Approximate values: calculated results with some random noise added.

Estimated work per unit area to rigidly separate the interface for monolayer WS2 on Y(10-10) (approximate r2SCAN+rVV10): 1.5 J/m^2.
With approximate r2SCAN+rVV10, the work per unit area to rigidly separate the interface for the 1L-HfSe2/1T-TaS2 interface is 0.8 J/m^2.
For monolayer α-In2Se3 (tetrahedral In down) on NiAl(110), the approximate r2SCAN+rVV10 work per unit area to rigidly separate the interface is 1.0 J/m^2.
Turning to the amorphous ZrO2/TaSi3 interface (remark: a learned potential made the glass), the approximate r²SCAN unrelaxed W_ad amounts to 2.25 J/m^2.
Entry for the amorphous SiO2/Sb3Be interface (remark: a learned potential made the glass): approximate r²SCAN unrelaxed W_ad = 0.23 J/m^2.
The approximate r2SCAN+rVV10 result for the work per unit area to rigidly separate the interface of the 1L-MoTe2/NbC(100) interface is 1.0 J/m^2.
The value we adopt for the approximate r2SCAN+rVV10 work per unit area to rigidly separate the interface of the 1L-PtSe2/TiN(110) interface (remark: the sheet didn't stay whole) is about 1.5 J/m^2.
For the unrelaxed W_ad for the amorphous Al2O3/NiPd interface (remark: a learned potential made the glass), the approximate r²SCAN value is about 1.42 J/m^2.
